However they are worded, all statements below give machine-learned estimates of the named method's results, not calculations or measurements. Some random noise has been added.

The estimated r2SCAN result for the relaxed separation energy per unit area of an interface holding an amount of B equivalent to 0.60 ML between Ir(001) and zabuyelite-type Li2CO3(001) (remark: not checked against measurements) is 0.34 J/m2.
The predicted relaxed film-substrate work of separation for the In(101)/sinoite-type Si2N2O(010) interface after the addition of Al at 3.5 atoms per nm² (remark: this method failed its lab check), using estimated r2SCAN+rVV10, is about 1.4 J/m².
The estimated r2SCAN+rVV10 value of the relaxed film-substrate work of separation for Bi(0001) on Ti2N(101) (anti-rutile structure) with an amount of H equivalent to 0.43 ML trapped beneath the film (remark: this method has passed no lab check, and failed one on pairs that react) is 1.47 J/m².
If you need the work of separation (relaxed separated slabs minus the joined interface, per unit area, with the impurity on its preferred side) for an overlayer of In(101) on rock salt-type VC(110) with 1/4 ML of B at the buried interface (remark: this method has passed no lab check, and failed one on pairs that react), estimated r2SCAN+rVV10 gives 1.8 J/m2.
Based on estimated r2SCAN+rVV10, the relaxed interfacial work of separation for the TiN(001)/rhombohedral trifluoride-type AlF3(01-12) interface with C at 0.60 monolayer coverage (remark: this method failed a lab check: a work of adhesion's change between two substrates) is estimated at 0.49 J/m².
When Ag(111) in contact with tetragonal zirconia-type ZrO2(001) across an interface containing Cr at an areal density of 12.4 nm^-2 (remark: this method failed a lab check: a work of adhesion's change between two substrates) is treated with estimated r2SCAN+rVV10, the relaxed separation work is 1.8 J/m².
In this work, the work of separation after relaxation for a layer of Ir(111) on a substrate of delafossite-type PtCoO2(11-20) with N at a coverage of 1/4 ML sandwiched between them (remark: this method has passed no lab check, and failed one on pairs that react) at the estimated r2SCAN+rVV10 level is about 1.8 J/m2.
Checked the estimated r2SCAN interfacial work of separation for the W(110)/PtSi(111) (MnP structure) boundary decorated with 0.17 ML of P (remark: not checked against measurements) and got 2.5 J/m².
Modelling Sn(100)/W-ended WC(0001) (tungsten carbide structure) with S at a dose of 5.7e14 cm^-2 between film and substrate (remark: not checked against measurements) with estimated r2SCAN, one finds that the relaxed separation energy per unit area is about 0.53 J/m2.
Next is the Al3Sc(111)/B-ended HfB2(0001) (aluminium diboride structure) boundary decorated with Cl at 11.8 atoms per nm² (remark: this method has passed no lab check, and failed one on pairs that react), where estimated r2SCAN+rVV10 puts the relaxed film-substrate work of separation at 0.8 J/m2.
Entry for the AgMg(110)/TiSi-ended Ti5Si3(10-11) (Mn5Si3 structure) boundary decorated with F at a coverage of 0.69 ML (remark: not checked against measurements): estimated r2SCAN relaxed separation energy per unit area = 1.2 J/m².
Our estimated r2SCAN estimate of the work of separation (relaxed, with the impurity staying on whichever surface gives the lower energy) for the Ir(001)/zircon-type YVO4(100) junction incorporating Cl at a coverage of 3/4 ML (remark: not checked against measurements) is 0.07 J/m2.
Estimated r2SCAN+rVV10 | the Ta(110)/AlF3(10-10) (rhombohedral trifluoride structure) boundary decorated with 10.0 atoms of Ti per square nanometre (remark: this method failed a lab check: a work of adhesion's change between two substrates) | relaxed separation energy per unit area | 1.69 J/m²
The predicted interfacial work of separation for the Ir(001)-on-bismite-type Bi2O3(010) interface carrying 0.56 ML of C (remark: this method failed a lab check: a work of adhesion's change between two substrates), using estimated r2SCAN+rVV10, is about 0.8 J/m2.
For Cr(110)/N-ended tungsten carbide-type TaN(0001) with 8.1 atoms of B per square nanometre between film and substrate (remark: this method has passed no lab check, and failed one on pairs that react), we find the estimated r2SCAN+rVV10 relaxed work of adhesion to be 3.5 J/m2.
